Machine-learning estimates, not calculations

Pnma Ni3B(001) on Fm-3m CdO(100) by estimated r²SCAN+rVV10 (remark: this method failed a lab check: work of separation) => work of separation 2.68 J/m²
P6422 TaSi2(10-11) on P6/mmm ThNi2(10-11) by estimated r²SCAN+rVV10 => work of separation 3.45 J/m²
RuAl2 (101) on a distrontium silicide (001) substrate by estimated r²SCAN+rVV10 => work of separation 1.74 J/m²
Pm-3m Ti3InN(100) on C2/m Ga2O3(100) by estimated r²SCAN+rVV10 (remark: this method failed a lab check: work of separation) => work of separation 2.6 J/m²
nickel monosilicide (111) on a Hf5Te4 (110) substrate by estimated r²SCAN+rVV10 => work of separation 2.01 J/m²
body-centered cubic tungsten (100) on a scandium monogermanide (010) substrate by estimated r²SCAN+rVV10 => work of separation 3.28 J/m²
lithium bromide (100) on a rhombohedral alumina (11-23) substrate by estimated r²SCAN+rVV10 => work of separation 0.97 J/m²
β-Co (111) on a barium aluminate (0001) substrate by estimated r²SCAN+rVV10 (remark: this method failed a lab check: work of separation) => work of separation 1.2 J/m²
silver subfluoride (10-10) on an AlInP2 (001) [zincblende (100)] substrate by estimated r²SCAN+rVV10 (remark: this method failed a lab check: work of separation) => work of separation 1.8 J/m²
neodymium antimonide (100) on a strontium selenide (100) substrate by estimated r²SCAN+rVV10 (remark: this method failed a lab check: work of separation) => work of separation 0.97 J/m²
tetragonal lead titanate (100) on a KDyS2 (10-14) substrate by estimated r²SCAN+rVV10 => work of separation 1.59 J/m²
V6Si5 (011) on a LaRu2 (110) substrate by estimated r²SCAN+rVV10 => work of separation 4.23 J/m²
sodium (100) on a barium hydride iodide (001) substrate by estimated r²SCAN+rVV10 (remark: this method failed a lab check: work of separation) => work of separation 0.15 J/m²
lithium (110) on a zirconium trisulfide (001) substrate by estimated r²SCAN+rVV10 (remark: this method failed a lab check: work of separation) => work of separation 1.97 J/m²
Hf3Ge (110) on a Ti6Ge5 (010) substrate by estimated r²SCAN+rVV10 => work of separation 3.98 J/m²
zirconium (0001) on a magnesium stannide (110) substrate by estimated r²SCAN+rVV10 (remark: this method failed a lab check: work of separation) => work of separation 2.13 J/m²
rhombohedral copper aluminum oxide (01-12) on a barium hydride (001) substrate by estimated r²SCAN+rVV10 => work of separation 0.7 J/m²
Cmc21 HfGeTe4(010) on P-4m2 CdZnTe2(100) [zincblende (110)] by estimated r²SCAN+rVV10 => work of separation 0.16 J/m²
vanadium (110)–Ti-ended Ti2AlN (0001) interface by estimated r²SCAN+rVV10 (remark: this method has passed no lab check, and failed one on pairs that react) => work of separation 5.11 J/m²
palladium monotelluride (10-10) on a PdCoO2 (01-12) substrate by estimated r²SCAN+rVV10 => work of separation 0.96 J/m²
Pm-3m NbO(100) on I4/mmm BaO2(110) by estimated r²SCAN+rVV10 (remark: this method failed a lab check: work of separation) => work of separation 4.27 J/m²
P-421c Pd4S(100) on Pm-3m TbHg(110) by estimated r²SCAN+rVV10 => work of separation 3.46 J/m²
YNi2 (111) on a SrAg5 (0001) substrate by estimated r²SCAN+rVV10 => work of separation 2.35 J/m²
LaMg3 (110) on a sodium bromide (110) substrate by estimated r²SCAN+rVV10 (remark: this method failed a lab check: work of separation) => work of separation 0.4 J/m²
platinum (111)–osmium dioxide (110) interface by estimated r²SCAN+rVV10 (remark: this method has passed no lab check, and failed one on pairs that react) => work of separation 1.98 J/m²
molybdenum phosphide (10-10) on a Nb2AlC (0001) substrate by estimated r²SCAN+rVV10 => work of separation 4.71 J/m²
Im-3m Na(110) on Cmcm Pd3S(001) by estimated r²SCAN+rVV10 => work of separation 1.71 J/m²
Mg3NF3 (100) on an Ag2BaS2 (10-11) substrate by estimated r²SCAN+rVV10 => work of separation 0.85 J/m²
molybdenum (110)–W-ended ditungsten boride (001) interface by estimated r²SCAN+rVV10 (remark: this method has passed no lab check, and failed one on pairs that react) => work of separation 6.2 J/m²
I41/amd Mo2N(100) on I4/mmm OsAl2(101) by estimated r²SCAN+rVV10 (remark: this method failed a lab check: work of separation) => work of separation 3.14 J/m²
nickel monosilicide (001) on a polar orthorhombic zirconia (100) substrate by estimated r²SCAN+rVV10 (remark: this method failed a lab check: work of separation) => work of separation 1.64 J/m²
R-3c Fe2O3(0001) on P-3m1 CaMg2As2(0001) by estimated r²SCAN+rVV10 => work of separation 1.88 J/m²